Surrogate-model predictions

formula	theory	remark	result
Co(0001) on Sc-terminated aluminium diboride-structured ScB2(11−21)	ML-estimated r2SCAN+rVV10	this method has passed no lab check, and failed one on pairs that react	work of interfacial separation per unit area 2.76 J/m^2
Os(0001) on ZnTiO3(0001) (ilmenite structure)	ML-estimated r2SCAN+rVV10	this method failed a lab check: a work of adhesion's change between two substrates	work of interfacial separation per unit area 1.29 J/m^2
P-3m1 TiSe2(0001) on P63/mcm Hf5Ge3(10-11)	ML-estimated r2SCAN+rVV10	-	interface separation energy 2.01 J/m^2
P4/nmm PrOBr(001) on Cmce KO(111)	ML-estimated r2SCAN+rVV10	-	interface separation energy 0.19 J/m^2
Fm-3m Co2FeAl(110) on Cmc21 HfGeTe4(010)	ML-estimated r2SCAN+rVV10	this method failed a lab check: work of separation	interface separation energy 1.03 J/m^2
TiSi2(010) [Cmcm] with a hexagonal Ni3N(11-21) overlayer	ML-estimated r2SCAN+rVV10	-	interface separation energy 4.17 J/m^2
tetragonal ZrH2(101) with a tetragonal Mo2B(101) overlayer	ML-estimated r2SCAN+rVV10	-	interface separation energy 3.34 J/m^2
Al(001) on rock salt-structured BaO(110)	ML-estimated r2SCAN+rVV10	this method failed a lab check: a work of adhesion's change between two substrates	work of interfacial separation per unit area 1.45 J/m^2
WC-type ZrTe(10-10) with a cubic SrPd2(100) overlayer	ML-estimated r2SCAN+rVV10	-	interface separation energy 1.53 J/m^2
I4/mmm WSi2(110) on Pm-3m VRh3(110)	ML-estimated r2SCAN+rVV10	-	interface separation energy 4.7 J/m^2
rhombohedral NaRhO2(0001) with a γ′-Cu3Al(021) overlayer	ML-estimated r2SCAN+rVV10	this method failed a lab check: work of separation	interface separation energy 0.91 J/m^2
trigonal BaZnO2(01-12) with a tetragonal Ba2ZrO4(001) overlayer	ML-estimated r2SCAN+rVV10	-	interface separation energy 0.76 J/m^2
Cmc21 MoP2(021) on P63/mmc Ru2B3(10-12)	ML-estimated r2SCAN+rVV10	-	interface separation energy 2.93 J/m^2
Pt3Sn(111) on SiO2(110) (rutile type)	ML-estimated r2SCAN+rVV10	this method failed a lab check: a work of adhesion's change between two substrates	work of interfacial separation per unit area 0.63 J/m^2
cubic PbTiO3(100) with a cubic IrP3(100) overlayer	ML-estimated r2SCAN+rVV10	-	interface separation energy 0.92 J/m^2
cubic AlSb(110) with a monoclinic ScTaO4(110) overlayer	ML-estimated r2SCAN+rVV10	-	interface separation energy 0.82 J/m^2